Crystal	Symmetry	Case	Method	ΔH_sol (elemental solute reference) [eV]
Zn	I-43m	dilute As solute	ML-r2SCAN	0.6